Estimated by a model fitted to DFT

{"formula": "4H-SiC", "sg": "P63mc", "case": "zinc at a carbon site paired with a missing silicon atom", "xc": "ML-HSE06", "binding energy (positive if they attract) (Fermi level at the valence band's top) [eV]": 4.15}
{"formula": "α-Al2O3", "case": "Sb-on-Al substitution immediately neighbouring N on the O sublattice", "xc": "estimated HSE06", "binding energy for E_F pinned at the valence band's top [eV]": -2.1}
{"formula": "zinc-blende ZnSe", "sg": "F-43m", "case": "1NN complex of Ga at a site normally held by Se with As occupying one Zn site", "xc": "ML-predicted HSE06", "binding energy for E_F pinned at mid-gap [eV]": 1.37}
{"formula": "zinc-blende GaAs", "case": "F substituting for As next to W substituting for Ga", "xc": "surrogate HSE06", "binding energy (Fermi level at the valence band's top) [eV]": -0.42}
{"formula": "wurtzite ZnO", "sg": "P63mc", "case": "nearest-neighbour pair of As at a site normally held by Zn and substitutional Re on the Zn site", "xc": "ML-estimated HSE06", "binding energy evaluated at the conduction band's bottom [eV]": -0.1}
{"formula": "zinc-blende SiGe", "case": "Sc atom occupying a Si site beside substitutional C on the Si sublattice, an ordered alloy", "xc": "surrogate HSE06", "E_B (neutral) [eV]": 0.24}
{"formula": "ceria (CeO2)", "case": "nearest-neighbor pair of magnesium in place of one cerium atom and fluorine at an oxygen site", "xc": "ML-HSE06", "binding energy at E_F = mid-gap [eV]": 0.64}
{"formula": "monoclinic ZrO2", "case": "Sc on Zr's site next to a vacancy of Zr", "xc": "ML-HSE06", "complex binding energy, Sc_Zr(-1) + v_Zr(-4) → Sc_Zr–v_Zr(-5) [eV]": -0.57}